Compound  Space group  System  Functional  Remark  Result
amorphous 43.6HfO₂-26.6TiO₂-23.4ZrO₂-6.4La₂O₃ (mol%)  -  -  ML-r2SCAN+rVV10  a learned potential made the glass  E_form -3.64 eV per atom
amorphous Sb15Ge6S79  -  -  ML-r2SCAN+rVV10  a learned potential made the glass  Young's modulus of elasticity 13.9 GPa
Pd₂O₅S  P222, #16  -  ML-r2SCAN+rVV10  -  E_f -0.86 eV per atom
Au₂Sr₄BaO₈  I4/mmm, #139  N dopant on an O site (NO), in the growth that favours it most  ML-r2SCAN with HSE06 band edges  further charges may be stable  defect formation energy E^f for a mid-gap Fermi level 4.56 eV
Co₂La₂BaSi₁₂  I4/mmm, #139  -  ML-r2SCAN, quasi-harmonic to first order  -  average linear CTE at 300 K (r2SCAN) 11.4 ppm/K
Rb3Nb2Se11  P4/mmm  -  ML-r2SCAN+rVV10  -  hole mass 3.7 m_0
magnesium metal  Fd-3m, #227  isolated Al solute atom  ML-r2SCAN  -  heat of solution with respect to the pure elemental solute -0.06 eV
Cu₄Pt₃Pd₂  C2/m, #12  -  ML-r2SCAN  -  ħω_p 4.35 eV
Sr₂Cs₃Br₅Cl₂  P-4, #81  -  ML-r2SCAN+rVV10  -  electron effective mass 0.40 m_0
Al₈Cu₄Ca  I4/mmm, #139  (101)-oriented surface  ML-RPBE  -  DFT (RPBE) adsorption energy for H* -0.30 eV
film of Os(0001) on MgB₂(10−11)  -  -  ML-r2SCAN+rVV10  this method failed a lab check  work of separation (WoS) 3.85 J m-2
LuTaO₄(010) with a CoSi(100) overlayer  -  -  ML-r2SCAN+rVV10  this method failed a lab check  work of interfacial separation 0.90 J m-2
amorphous SiO₂/HfO₂ interface modified by an oxide layer of 75 at.% B and 25 at.% Na on a cation basis  -  -  ML-r2SCAN  a learned potential made the glass; this method failed a lab check; the HfO2 is largely crystalline  ΔVt -0.791 V
amorphous SiO₂/HfO₂ interface modified by an oxide layer of 50 at.% W and 50 at.% V on a cation basis  -  -  ML-r2SCAN  a learned potential made the glass; this method failed a lab check; the HfO2 is largely crystalline  ΔVt -0.221 V
AlPO₄(10-10)/RuAs₂(010) heterojunction  -  -  ML-r2SCAN+rVV10 with HSE06 band edges  -  valence-band edge of the film above that of the substrate -4.77 eV
amorphous 49SiO₂-46.9CaO-4.2P₂O₅ (mol%)  -  -  ML-r2SCAN  a learned potential made the glass  εs 8.0
amorphous 63.9Al₂O₃-19.7SiO₂-16.4CaO (mol%)  -  -  ML-r2SCAN  a learned potential made the glass  εs 8.3
rhombohedral LaCrO₃  -  Cr diffusion via vacancies, ion charge: 3, path: the easiest  ML-r2SCAN+U on a learned potential's paths  -  migration barrier 3.62 eV
Ni₂Ba₂OS₂F₂  I4/mmm, #139  at 300 K  ML-r2SCAN  -  lattice contribution to thermal conductivity in the isotopically pure limit 3.4 W/(m·K)
Mg₂AuNaS₄  Imma, #74  -  ML-r2SCAN  -  E_f -1.07 eV per atom
Er(0001)/CoSb(001) (Pbca)  -  -  ML-r2SCAN+rVV10 with HSE06 band edges  this method failed a lab check; 4f levels left out  n-type Schottky barrier 0.54 eV
VZrPbLiO₆  R3, #146  -  ML-r2SCAN  -  hole mass 1.68 m_0
V₂C on InAs(110)  -  -  ML-r2SCAN with HSE06 band edges  this method failed a lab check  n-type Schottky barrier -0.53 eV
Sn₂NiSr₃Te₃O₃  P-1, #2  -  ML-r2SCAN and r2SCAN+rVV10  -  static relative permittivity 26.5
amorphous W₄₆Zr₅₄ alloy  -  -  ML-r2SCAN  a learned potential made the glass  E_form 0.25 eV per atom
InAs–AlAs₀.₇₅P₀.₂₅ heterointerface, pseudomorphic on InAs₀.₈₁₂₅Sb₀.₁₈₇₅(001)  -  -  ML-HSE06 + SOC  this method failed a lab check  valence-band edge of the first layer above that of the second layer 0.16 eV
aluminum orthovanadate  Cmcm, #63  Al self-interstitial (Alᵢ)  ML-r2SCAN with HSE06 band edges  further charges may be stable  charge-state transition level (+1/0) referenced to the VBM 3.81 eV
Pd₁₂Sc₃Pa  Im-3m, #229  -  ML-r2SCAN  -  predicted band gap Eg 0.00 eV
amorphous Ti36Y31Si20Hf13 oxide  -  -  ML-r2SCAN  a learned potential made the glass  εs 17.5
Nb₂LaK₃O₈  P-3m1, #164  -  ML-r2SCAN  -  hole mass 5.9 m_0
Ni₂In₃(10-10) with a ZnSnAs₂(110) overlayer  -  -  ML-r2SCAN+rVV10  this method failed a lab check  work of interfacial separation 1.58 J m-2
Rh₃Si on AlGaSb₂(001)  -  -  ML-r2SCAN  -  specific interfacial energy 0.21 J m-2